HfTh3TiCr3Se12 (space group #62) was studied in ML-r²SCAN+rVV10, where its orientation-averaged linear expansion coefficient α(300 K) equals 11.5 ppm/K. Within ML-r²SCAN, quasi-harmonic to first order, Sc2Ti2C3 (space group #12) is found to have a direction-averaged linear expansion coefficient α_L(300 K) computed with the r2SCAN functional of 6.2 ppm/K.